# Approximate values from a learned model for possibly hypothetical materials (not calculations)

Calculations on the ML WSe₂/Zn(101̄0) interface with ML-r2SCAN+rVV10 yield an unrelaxed interfacial cleavage energy of 0.4 J/m².